Surrogate-model predictions

With estimated HSE06, we obtain for W on Al's site next to interstitial O in zinc-blende AlAs a binding energy of the neutral pair of 0.31 eV.
With ML-estimated HSE, we obtain for S on Si's site next to interstitial vanadium (V, which isn't a vacancy) in diamond cubic Si (Fd-3m) a binding energy (positive if they attract) (S_Si(0) + vanadium_i(+1) → S_Si–vanadium_i(+1)) of 1.6 eV.
Calculations on the Si_As substitutional defect as a nearest neighbour of an extra N atom between lattice sites in CuAu-I ordered InGaAs2 (P-4m2) (an ordered alloy) with ML-HSE06 yield an energy gain upon Si_As(-1) + N_i(+1) → Si_As–N_i(0) of 0.98 eV.
Calculations on Ga substituting for Ge next to an extra, interstitial N atom in diamond-cubic Ge (Fd-3m) with estimated HSE06 yield a binding energy for E_F pinned at the conduction band's bottom of 0.12 eV.
With surrogate HSE06, we obtain for a complex of a single Pd atom replacing Si and substitutional Cl on the C site at nearest-neighbour separation in 4H-SiC (P63mc) an energy lowering upon pairing, Cl_C(+1) + Pd_Si(-2) → Cl_C–Pd_Si(-1) of 2.61 eV.
Calculations on an interstitial F atom and the Si-on-Ga substitution side by side in β-Ga2O3 with surrogate HSE06 yield a E_B (neutral) of 3.21 eV.
With estimated HSE06, we obtain for the nearest-neighbour configuration of a single Ga vacancy and interstitial Cr in zinc-blende GaSb an association energy for v_Ga(-3) + Cr_i(+1) → v_Ga–Cr_i(-2) of 1.29 eV.
Calculations on the Ba_Al-Se_O complex in rhombohedral LaAlO3 with surrogate HSE06 yield a binding energy of the neutral pair of 0.76 eV.